Machine-learning estimates, not calculations

With ML-estimated DFT-HSE06, we obtain for a defect pair of titanium replacing zinc and oxygen on the gallium site in indium gallium zinc oxide InGaZnO4 (#10) (ordered alloy) (remark: shallow levels aren't counted) a (+/2+) level relative to the valence band maximum of 1.68 eV.
With estimated DFT-HSE06, we obtain for a defect pair of tellurium replacing nitrogen and cadmium replacing gallium in gallium nitride GaN a pair binding energy for (Cd_Ga-Te_N)^• formed from Cd_Ga^× + Te_N^• (energy cost of separating the pair) of 1.13 eV.
Calculations on Ta_i migration in bixbyite In2O3 (q = +2) with surrogate DFT-r2SCAN yield a migration barrier of 1.72 eV.
With surrogate DFT-HSE06, we obtain for B on Si's site next to Ca on Si's site in alpha-quartz SiO2 (P3221) (remark: shallow levels aren't counted) a (+/2+) level relative to the valence band maximum of 0.13 eV.
Calculations on interstitial Co next to interstitial vanadium (V, which isn't a vacancy) in rhombohedral LaAlO3 (R-3c) with estimated DFT-HSE06 yield a pair binding energy for neutral defects (energy cost of separating the pair) of 0.73 eV.
Calculations on a defect pair of an oxygen interstitial and lutetium replacing hafnium in hafnium oxide HfO2 (#29) with ML-predicted DFT-HSE06 yield a pair binding energy for (Lu_Hf-O_i)^•• formed from Lu_Hf^× + O_i^•• (energy cost of separating the pair) of 0.67 eV.
With ML-DFT-HSE06, we obtain for a defect pair of fluorine in an interstitial position and chlorine replacing oxygen in magnesium oxide MgO a pair binding energy for Fermi energy at the valence band edge (energy cost of separating the pair) of 0.08 eV.
Calculations on interstitial H next to interstitial O in wurtzite AlN (P63mc) with estimated DFT-HSE06 yield a pair binding energy for Fermi energy at the valence band edge (energy cost of separating the pair) of 0.34 eV.